{"compound": "Na(110) on YAlO3(100) (orthorhombic perovskite structure)", "method": "ML-r2SCAN+rVV10 with HSE06 band edges", "n-type SBH [eV]": 2.27}
{"compound": "ScAs(100)/Na3As(0001) interface", "method": "ML-r2SCAN+rVV10 with HSE06 band edges", "remark": "this method failed a lab check", "n-type SBH [eV]": 0.39}
{"compound": "crystalline Mn on amorphous HfSiO4", "method": "ML-r²SCAN", "remark": "a learned potential made the glass; this method failed a lab check", "eWF [eV]": 4.45}
{"compound": "manganese gallium chromium sulfide (MnGa2Cr2S6)", "space_group": "C2/m, No. 12", "method": "ML-r²SCAN", "remark": "without LO-TO splitting", "highest-frequency Γ mode without LO–TO splitting [1/cm]": 337}
{"compound": "SeCl", "space_group": "R-3c, No. 167", "method": "ML-HSE06", "estimated band gap [eV]": 2.47}
{"compound": "Sb2NbO3(210)", "space_group": "P4/mmm, No. 123", "method": "ML-r²SCAN", "surface energy [J m-2]": 0.43}
{"compound": "Lu2TaFeCoMoC4", "space_group": "P42/mcm, No. 132", "method": "ML-r²SCAN", "estimated band gap [eV]": 0.00}
{"compound": "MoO3(100) on top of K2SO4(010)", "method": "ML-r2SCAN+rVV10 with HSE06 band edges", "valence band offset Ev(MoO3) − Ev(K2SO4) [eV]": -1.55}
{"compound": "amorphous Al–Zr–Si–O (19.8 at.% Al, 9.2 at.% Zr, 7.7 at.% Si and 63.4 at.% O)", "method": "ML-r²SCAN", "remark": "a learned potential made the glass", "dielectric constant κ (static)": 10.4}
{"compound": "beryllium zinc mercury telluride (BeZnHg4Te6)", "space_group": "P63/mcm, No. 193", "method": "ML-r2SCAN and r2SCAN+rVV10", "ion-clamped dielectric constant": 11.3}
{"compound": "Sn(110) on Ti3B2(201) (P4/mbm)", "method": "ML-r2SCAN+rVV10", "remark": "this method failed a lab check", "ideal work of separation (W_sep) [J m-2]": 2.59}
{"compound": "Ra3B6AuO11F3", "space_group": "Fmm2", "system": "(100) surface, from the bulk band edges", "method": "ML-HSE06", "ionization potential (IP) [eV]": 6.11}
{"compound": "Ag2S2O7", "space_group": "P-1", "method": "ML-r²SCAN", "static relative permittivity": 8.4}
{"compound": "amorphous Al–La–Ba–O (22.4 at.% Al, 14.3 at.% La, 4.1 at.% Ba and 59.2 at.% O)", "method": "ML-r2SCAN with HSE06's shift", "remark": "a learned potential made the glass; this method failed a lab check", "estimated optical band gap (Tauc) [eV]": 5.66}
{"compound": "Mg2Ti4MnFe2O13", "space_group": "P-1, No. 2", "method": "ML-r2SCAN+U", "remark": "without LO-TO splitting", "highest-frequency Γ mode without LO–TO splitting [1/cm]": 707}
{"compound": "barium thorium oxide (Ba2Th2O7)", "space_group": "R-3m, No. 166", "method": "ML-r²SCAN", "E_form [eV atom⁻¹]": -3.36}
{"compound": "crystalline Ti3Ba on amorphous ZrO2", "method": "ML-r²SCAN", "remark": "a learned potential made the glass", "ideal work of separation with unrelaxed surfaces [J m-2]": 3.70}
{"compound": "Sb2O5", "space_group": "C2/m, No. 12", "system": "at 300 kelvin", "method": "ML-r²SCAN", "isotope-pure lattice thermal conductivity (LTC) [W m-1 K-1]": 17.0}
{"compound": "Os2TaPt intermetallic", "space_group": "Fm-3m, No. 225", "method": "ML-r²SCAN", "E_form [eV atom⁻¹]": -0.22}
{"compound": "interface of Al0.125Ga0.875As0.8125P0.1875 with In0.375Al0.125Ga0.5As0.9375Sb0.0625 on a (001) GaP substrate", "method": "ML-HSE06+SOC", "remark": "this method failed a lab check", "conduction band offset Ec(In0.375Al0.125Ga0.5As0.9375Sb0.0625) − Ec(Al0.125Ga0.875As0.8125P0.1875) [eV]": -0.42}
{"compound": "ordered SnSe0.5S0.5", "space_group": "P21/m, No. 11", "method": "ML-r2SCAN and r2SCAN+rVV10", "ion-clamped dielectric constant": 13.6}
{"compound": "GeS2", "space_group": "Fd-3m", "method": "ML-r²SCAN", "κL (avg., isotopically pure, 300 K, r2SCAN-BTE) [W m-1 K-1]": 5.0}
{"compound": "amorphous SiO2/HfO2 with a mixed-oxide dipole layer (75% Eu, 25% Mg)", "method": "ML-r²SCAN", "remark": "a learned potential made the glass; this method failed a lab check; the HfO2 is largely crystalline", "ΔVt [V]": -0.402}
{"compound": "Ti12RhIn3 intermetallic", "space_group": "P4/mmm, No. 123", "method": "ML-r²SCAN", "bare plasma frequency ωpl [eV]": 1.91}
{"compound": "ZrVSi/InAlAs2(110) interface", "method": "ML-r²SCAN", "interface energy [J m-2]": 0.43}
{"compound": "SrN2O4", "space_group": "Pmna, No. 53", "system": "fluorine at the oxygen position", "method": "ML-HSE06", "remark": "further charges may be stable", "charge-state transition level (1+/0) referenced to the VBM [eV]": 1.47}
{"compound": "MgZn6Cu2Si4Te2S14", "space_group": "Fmm2", "system": "N on Te's site, in the growth that favours it most", "method": "ML-r2SCAN with HSE06 band edges", "remark": "further charges may be stable", "ΔHf (EF = E_VBM + Eg/2) [eV]": 1.93}
{"compound": "Sr4LaAsSe4(111)", "space_group": "P42/m, No. 84", "system": "from the bulk band edges", "method": "ML-HSE06", "ionization potential (IP) [eV]": 3.87}
{"compound": "yttrium zinc oxide (Y2ZnO4)", "space_group": "P42/ncm, No. 138", "system": "(001) face", "method": "ML-r2SCAN+U", "surface energy [J m-2]": 1.09}
{"compound": "Pd(21-30)", "space_group": "P63/mmc, No. 194", "method": "ML-BEEF-vdW, on RPBE's structures", "BEEF-vdW-computed energy of adsorption for OH [eV]": 0.59}
{"compound": "Cmcm TiSi2(001) on I41/a SrMoO4(001)", "method": "ML-r2SCAN+rVV10 with HSE06 band edges", "remark": "this method failed a lab check", "n-type SBH [eV]": 0.62}
{"compound": "HfSnSi2O7", "space_group": "C2, No. 5", "system": "niobium at the hafnium position", "method": "ML-r2SCAN with HSE06 band edges", "remark": "further charges may be stable", "charge-state transition level (1+/0) referenced to the VBM [eV]": 1.97}